Estimated by a model fitted to DFT

{"formula": "corundum Al₂O₃", "case": "Niᵢ diffusion, q = +1", "xc": "ML-predicted DFT-r2SCAN", "migration barrier [eV]": 2.16}
{"formula": "SnO2", "sg": "P42/mnm", "case": "Ge migration by the interstitial mechanism, rutile, charge 0", "xc": "ML-DFT-r2SCAN", "migration barrier [eV]": 0.68}
{"formula": "4H-SiC", "case": "Biᵢ diffusion, q = +2", "xc": "ML-estimated DFT-r2SCAN", "migration barrier [eV]": 3.04}
{"formula": "aluminum nitride (AlN)", "case": "vacancy-mediated Na diffusion on the Al sublattice, q = -5", "xc": "ML-predicted DFT-r2SCAN", "migration barrier [eV]": 2.53}
{"formula": "rutile TiO₂", "case": "vacancy-mediated Fe diffusion on the Ti sublattice, q = -4", "xc": "ML-DFT-HSE06", "migration barrier [eV]": 1.78}
{"formula": "indium phosphide (InP)", "case": "Cᵢ diffusion, q = +4", "xc": "ML-estimated DFT-HSE06", "migration barrier [eV]": 1.8}
{"formula": "ZnTe", "sg": "F-43m", "case": "Ge migration by the interstitial mechanism, zinc-blende, charge 0", "xc": "surrogate DFT-r2SCAN", "migration barrier [eV]": 0.52}
{"formula": "ZrO2", "sg": "P42/nmc", "case": "Cr migration by the interstitial mechanism, tetragonal, charge +1", "xc": "ML-predicted DFT-HSE06", "migration barrier [eV]": 2.19}